Estimates for ideal, clean interfaces

- rock-salt LiF(100)/monoclinic HfSe<sub>3</sub>(001) interface: ML-r2SCAN+rVV10 work per unit area to separate the interface into two free surfaces 0.3 J/m²
- Ti-terminated Ti<sub>2</sub>SC(0001) (211 MAX structure)/Sn(100) interface: ML-r2SCAN+rVV10 (remark: this method has passed no lab check, and failed one on pairs that react) reversible work per unit area to separate the interface into two free surfaces 3.5 J/m²